{"formula": "copper oxide CuO2", "sg": "Pca21", "case": "(110) facet", "xc": "ML-r²SCAN+U", "surface energy σ [J/m2]": 0.64}
{"formula": "sodium aluminum selenide NaAlSe2", "sg": "Pna21", "case": "(100) facet", "xc": "ML-DFT-r2SCAN", "surface energy σ [J/m2]": 0.43}
{"formula": "intermetallic HoZn4Ba(113) surface", "sg": "P4mm", "xc": "ML-DFT-r2SCAN", "surface energy σ [J/m2]": 0.83}
{"formula": "Ga2PoSeS3(001) surface", "sg": "P21", "xc": "ML-r²SCAN+rVV10", "surface energy σ [J/m2]": 0.37}
{"formula": "plutonium telluride PuTe2", "sg": "P-3m1", "case": "(01-13) facet", "xc": "ML-r²SCAN+rVV10", "surface energy σ [J/m2]": 0.38}
{"formula": "intermetallic Sc2MnRu3(10-17) surface", "sg": "R-3m", "xc": "ML-DFT-r2SCAN", "surface energy σ [J/m2]": 2.16}
{"formula": "Co3Ti8H4N(0001) surface", "sg": "P3m1", "xc": "ML-DFT-r2SCAN", "surface energy σ [J/m2]": 1.69}
{"formula": "Mg8Zn3TlSe12", "sg": "P21/c", "case": "(100) surface", "xc": "ML-DFT-r2SCAN", "surface energy σ [J/m2]": 0.42}
{"formula": "tantalum gallium carbide Ta4Ga2C", "sg": "Pbam", "case": "(111) facet", "xc": "ML-DFT-r2SCAN", "surface energy σ [J/m2]": 2.54}
{"formula": "Ta3SnGeO11", "sg": "P1", "case": "(100) surface", "xc": "ML-DFT-r2SCAN", "surface energy σ [J/m2]": 0.70}
{"formula": "strontium manganese ruthenium germanide SrMnRuGe2", "sg": "I-4m2", "case": "(100) facet", "xc": "ML-r²SCAN+rVV10", "surface energy σ [J/m2]": 1.37}
{"formula": "aluminum tin oxide Al2Sn6O11", "sg": "P2/m", "case": "(111) facet", "xc": "ML-DFT-r2SCAN", "surface energy σ [J/m2]": 0.63}
{"formula": "intermetallic Mg6Zn6In(011) surface", "sg": "Immm", "xc": "ML-DFT-r2SCAN", "surface energy σ [J/m2]": 0.75}
{"formula": "CaZn8Be3S12", "sg": "P1", "case": "(10-1) surface", "xc": "ML-DFT-r2SCAN", "surface energy σ [J/m2]": 0.50}
{"formula": "NaVSe2", "sg": "P2/c", "case": "(010) surface", "xc": "ML-DFT-r2SCAN", "surface energy σ [J/m2]": 0.42}
{"formula": "vanadium hydride V2H", "sg": "Pbcn", "case": "(010) facet", "xc": "ML-DFT-r2SCAN", "surface energy σ [J/m2]": 2.44}